Within ML-r²SCAN+U, MgFeV(As2O7)2 [P1] (at 300 K) is found to have a kL (no isotope scattering) of 3.18 W m⁻¹ K⁻¹.
Within ML-r²SCAN, LaCo5 on diamond(001) is found to have an energy per unit interface area of 3.46 J/m².